Machine-learning estimates, not calculations

Task: estimate the estimated r²SCAN+rVV10 result for a CoAl(110)/BaO-terminated BaSnO3(001) stack (remark: this method failed a lab check: a work of adhesion's change between two substrates).
Answer: W_sep 0.8 J m⁻²

Task: estimate the estimated r²SCAN+rVV10 result for an Al(001)/polar orthorhombic hafnia-type ZrO2(110) stack (remark: this method failed a lab check: a work of adhesion's change between two substrates).
Answer: W_sep 1.5 J m⁻²

Q: What does estimated r²SCAN+rVV10 give for the TaAs2(20-1)/hexagonal CdS(10-10) interface (remark: this method failed a lab check: work of separation)?
A: The W_sep is 0.8 J m⁻².

Q: What does estimated r²SCAN+rVV10 give for the Rb2PtS2(001)/cubic ZrO2(111) interface?
A: The W_sep is 0.4 J m⁻².

Q: What does estimated r²SCAN+rVV10 give for the Pr2O2S(01-11)/GdNbO4(110) interface?
A: The W_sep is 1.1 J m⁻².

Task: estimate the estimated r²SCAN+rVV10 result for the IrGe(011)/FeB(001) interface.
Answer: W_sep 3 J m⁻²

Q: What does estimated r²SCAN+rVV10 give for the RbLaS2(0001)/Cs2PbCl6(111) interface?
A: The W_sep is 0.4 J m⁻².

Task: estimate the estimated r²SCAN+rVV10 result for R-3m KSmS2(10-14) on Pnma CsPbBr3(010).
Answer: W_sep 0.6 J m⁻²

Task: estimate the estimated r²SCAN+rVV10 result for the TaIr3(111)/La2Pd2O5(110) interface (remark: this method failed a lab check: work of separation).
Answer: W_sep 2.1 J m⁻²

Task: estimate the estimated r²SCAN+rVV10 result for the MgPSe3(0001)/AgScO2(0001) interface.
Answer: W_sep 0.8 J m⁻²

Task: estimate the estimated r²SCAN+rVV10 result for the CoO(100)/FeGa3(101) interface.
Answer: W_sep 1 J m⁻²

Q: What does estimated r²SCAN+rVV10 give for an Ag(111)/Si-terminated La2SiO5(010) stack (remark: this method failed a lab check: a work of adhesion's change between two substrates)?
A: The W_sep is 0.7 J m⁻².